crystal, symmetry, system, theory, remark, result
Li4Ta3Cu4AsO16, P1, at 300 K, ML-r2SCAN meta-GGA, -, isotopically pure κph 3 W/m-K
Nd2Ru3Pd, R-3m, (01-18) surface, ML-r2SCAN meta-GGA, -, WF 3.4 eV
CoO2 (cobalt(IV) oxide), "C2/m, No. 12", -, ML-r²SCAN+U+rVV10 and HSE06, -, ε∞ 8
As2Cu3Na3S6 (110) surface, "I-43m, No. 217", -, ML-r2SCAN meta-GGA, -, ionization energy 4.6 eV
junction between Al0.8125Ga0.1875As0.125P0.875 and AlGaP (50% Al) on GaAs(001), -, -, ML-HSE06 + SOC, this method failed a lab check, conduction band offset ΔEc (positive if lower in Al0.8125Ga0.1875As0.125P0.875) 0.1 eV
AgCr4CuTi2, "C2, No. 5", -, ML-r2SCAN meta-GGA, -, free-carrier plasma frequency 2.2 eV
amorphous Si66La20Sc14 oxynitride with 30% N, -, -, ML-HSE06 hybrid DFT, a learned potential made the glass, predicted E_gap (incl. tail states) 4.4 eV
Zn2SiSe6, Fmmm, "(001) surface, from the bulk band edges", ML-HSE06 hybrid DFT, -, ionization energy 5.6 eV
BeP2 (beryllium diphosphide), "C2/c, No. 15", (11-1) surface, ML-r2SCAN meta-GGA, -, O adsorption energy (r2SCAN) -0.5 eV
InAs0.75Sb0.25/In0.0625Ga0.9375Sb on GaSb(001), -, -, ML-HSE06 + SOC, this method failed a lab check, valence band offset ΔEv (positive if lower in In0.0625Ga0.9375Sb) -0.3 eV
Zn3O(SO4)2 (zinc oxysulphate), "P1, No. 1", -, ML-r2SCAN meta-GGA, -, predicted energy gap 4.3 eV
Na2UTiO6, P21/c, -, ML-HSE06+D3, -, predicted energy gap 3.7 eV
melt-quenched amorphous Al0.63Si0.22Ta0.09Ti0.06O1.73, -, -, ML-r2SCAN meta-GGA, a learned potential made the glass, predicted E_gap (incl. tail states) 3.4 eV
In0.375Ga0.625As/In0.875Al0.125As on Al0.625Ga0.375As(001), -, -, ML-HSE06 + SOC, this method failed a lab check, valence band offset ΔEv (positive if lower in In0.875Al0.125As) -0.1 eV
CuMo2V3, "P4/mmm, No. 123", -, ML-r2SCAN meta-GGA, -, B0 199 GPa
C17H13ClFPO3, "P-1, No. 2", -, ML-HSE06 hybrid DFT, -, predicted energy gap 4.3 eV